Estimated by a model fitted to DFT

surrogate r²SCAN+rVV10 run on Pnma nickel monosilicide (111) grown on Pnma Pt3Ge2(100) finished: interface separation energy = 3.5 J/m2
surrogate r²SCAN+rVV10 run on P-4m2 HgCdTe2(001) [zincblende (100)] on Cmce KO(010) finished: interface separation energy = 0.51 J/m2